Estimates for ideal, clean interfaces

compound	functional	remark	work of separation [J/m²]
Ti(10-10) [P63/mmc] on top of InGaSb2(001) [P-4m2] [zincblende (100)]	surrogate r2SCAN+rVV10	this method failed a lab check: work of separation	3.34
Pt3Sn(111) bonded to TeO2(101)	surrogate r2SCAN+rVV10	this method failed a lab check: a work of adhesion's change between two substrates	0.83
YCu5(10-10) [P6/mmm] on top of LiI(100) [Fm-3m]	surrogate r2SCAN+rVV10	this method failed a lab check: work of separation	0.59
TiGa3(001) [I4/mmm] on top of Mg4Nb2O9(0001) [P-3c1]	surrogate r2SCAN+rVV10	this method failed a lab check: work of separation	0.84
MgB2(10-11) [P6/mmm] on top of Ti3InN(100) [Pm-3m]	surrogate r2SCAN+rVV10	-	3.17
Co2Si(101) [Pnma] on top of Sb(01-15) [R-3m]	surrogate r2SCAN+rVV10	-	2.23
Ce(111) bonded to V-terminated V3Si(111)	surrogate r2SCAN+rVV10	this method has passed no lab check, and failed one on pairs that react	3.19
Pnnm Bi2O2S(011) on P63mc ZnS(10-10)	surrogate r2SCAN+rVV10	-	0.68
ThTe(110) [Pm-3m] on top of SrTl(100) [Pm-3m]	surrogate r2SCAN+rVV10	-	1.37
TaSi2(10-11) [P6422] on top of InSe(0001) [P-6m2]	surrogate r2SCAN+rVV10	this method failed a lab check: work of separation	0.53
Ti2O3(0001) [R-3c] on top of Ni3Ge(111) [Pm-3m]	surrogate r2SCAN+rVV10	-	2.66
W(110) [Im-3m] on top of GeF2(101) [P212121]	surrogate r2SCAN+rVV10	this method failed a lab check: work of separation	1.26